ML-r²SCAN predicts that BaHo2MgO5 [Pnma] has a negative ratio of transverse to axial strain of 0.271.
ML-r2SCAN+U gives Sr2NiO4 (strontium nickel oxide) [P21/c] a negative ratio of transverse to axial strain of 0.298.
ML-r²SCAN predicts that CaLu2ZrO6 (calcium lutetium zirconium oxide) [R3] has a negative ratio of transverse to axial strain of 0.295.
ML-r2SCAN+rVV10 predicts that ordered Bi2Te1.5S1.5 [R3m] has a negative ratio of transverse to axial strain of 0.248.
ML-r²SCAN predicts that intermetallic Mn3CoAl4 [P4/mmm] has a negative ratio of transverse to axial strain of 0.181.
ML-r²SCAN predicts that intermetallic LiBe5 [F-43m] has a negative ratio of transverse to axial strain of 0.106.
ML-r²SCAN predicts that intermetallic Y4IrCu3 [P4/mmm] has a negative ratio of transverse to axial strain of 0.318.
ML-r²SCAN gives ZrSc4Cu8P6 (zirconium scandium copper phosphide) [P42/mnm] a negative ratio of transverse to axial strain of 0.271.
ML-r2SCAN+rVV10 predicts that AsO2F [Pnma] has a negative ratio of transverse to axial strain of 0.204.
ML-r2SCAN+rVV10 predicts that TlSnTe2 (thallium tin telluride) [Pmma] has a negative ratio of transverse to axial strain of 0.318.
ML-r²SCAN predicts that La2Mn12CuSi6Rh3 [P-1] has a negative ratio of transverse to axial strain of 0.231.
ML-r²SCAN gives K2Pt8Ge (potassium platinum germanide) [Amm2] a negative ratio of transverse to axial strain of 0.331.
ML-r2SCAN+rVV10 gives ordered Na2Zn2.625Cd0.375SnP4 [R3m] a negative ratio of transverse to axial strain of 0.262.
ML-r²SCAN gives Cd2Sn2MoSO12 [P42nm] a negative ratio of transverse to axial strain of 0.326.
ML-r²SCAN predicts that BaLu2PdO5 (barium lutetium palladium oxide) [P4/mbm] has a negative ratio of transverse to axial strain of 0.293.
ML-r²SCAN predicts that Mg2HfO4 (magnesium hafnium oxide) [Fd-3m] has a negative ratio of transverse to axial strain of 0.303.
ML-r²SCAN gives intermetallic Ba6SrAu [Cmmm] a negative ratio of transverse to axial strain of 0.260.
ML-r2SCAN+rVV10 gives K2RbErCl6 (potassium rubidium erbium chloride) [P-1] a negative ratio of transverse to axial strain of 0.323.
ML-r²SCAN gives intermetallic Rb3Sn4 [Immm] a negative ratio of transverse to axial strain of 0.264.
ML-r²SCAN gives intermetallic ZrCu4Be [F-43m] a negative ratio of transverse to axial strain of 0.302.
ML-r²SCAN predicts that NaNpTeO6 [P21/c] has a negative ratio of transverse to axial strain of 0.245.
ML-r²SCAN gives intermetallic Li2CaAg [Pnna] a negative ratio of transverse to axial strain of 0.335.
ML-r²SCAN predicts that intermetallic Ni4Pt5Pd [P4/mmm] has a negative ratio of transverse to axial strain of 0.323.
ML-r²SCAN gives ZrNbHCl2 [Fm-3m] a negative ratio of transverse to axial strain of 0.290.
ML-r²SCAN predicts that Na3AgSn2O6 (sodium silver tin oxide) [C2/m] has a negative ratio of transverse to axial strain of 0.284.
ML-r²SCAN gives RuMoGeAl [Pmmm] a negative ratio of transverse to axial strain of 0.298.
ML-r²SCAN gives intermetallic HoLuAl [Pnma] a negative ratio of transverse to axial strain of 0.257.
ML-r2SCAN+rVV10 predicts that Ba2ScInSe5 (barium scandium indium selenide) [Cmc21] has a negative ratio of transverse to axial strain of 0.266.
ML-r²SCAN predicts that intermetallic ErPd2Sn [P21/c] has a negative ratio of transverse to axial strain of 0.360.
ML-r²SCAN predicts that Pb2Te3 (lead telluride) [R-3m] has a negative ratio of transverse to axial strain of 0.377.
ML-r²SCAN gives intermetallic RhNbCo4 [F-43m] a negative ratio of transverse to axial strain of 0.334.
ML-r2SCAN+rVV10 predicts that EuO [Fm-3m] has a negative ratio of transverse to axial strain of 0.238.